Machine-learning estimates, not calculations

Q: What does ML-predicted r²SCAN+rVV10 give for Ni(110) [Fm-3m] on top of PtTe2(0001) [P-3m1]?
A: The work per unit area to separate the interface into two free surfaces is 2.36 J m-2.

Task: estimate the ML-predicted r²SCAN+rVV10 result for Y4C5(010) [Pbam] on top of TaTe2(20-1) [C2/m].
Answer: work per unit area to separate the interface into two free surfaces 1.48 J m-2